Estimated by a model fitted to DFT

cubic potassium chloride (100) on an antifluorite sodium telluride (111) substrate; surrogate r2SCAN+rVV10; ideal work of separation (W<sub>sep</sub>): 0.31 J/m^2
P-3m1 Ge2Sb2Te5(0001) on Fm-3m ZrO2(110); surrogate r2SCAN+rVV10; ideal work of separation (W<sub>sep</sub>): 0.45 J/m^2
hexagonal hafnium diboride (10-11) on a trigonal Hf<sub>2</sub>N<sub>2</sub>S(0001) substrate; surrogate r2SCAN+rVV10 (remark: this method failed a lab check: work of separation); ideal work of separation (W<sub>sep</sub>): 2.04 J/m^2
tetragonal hafnium dihydride (112) on a WC-type molybdenum phosphide (0001) substrate; surrogate r2SCAN+rVV10; ideal work of separation (W<sub>sep</sub>): 3.49 J/m^2
rhombohedral LaCuO<sub>3</sub>(01-12) on a tetragonal Hf<sub>3</sub>Ge(110) substrate; surrogate r2SCAN+rVV10; ideal work of separation (W<sub>sep</sub>): 9.46 J/m^2
Pm-3m TmAu(100) on I4/mmm SrGa4(103); surrogate r2SCAN+rVV10; ideal work of separation (W<sub>sep</sub>): 2.19 J/m^2
Tl(0001) on WSi2(110) (molybdenum disilicide structure); surrogate r2SCAN+rVV10 (remark: this method has passed no lab check, and failed one on pairs that react); separation work: 1.51 J/m^2
I4/mmm MoSi2(001) on P4/mmm K2PdCl4(111); surrogate r2SCAN+rVV10 (remark: this method failed a lab check: work of separation); ideal work of separation (W<sub>sep</sub>): 1.03 J/m^2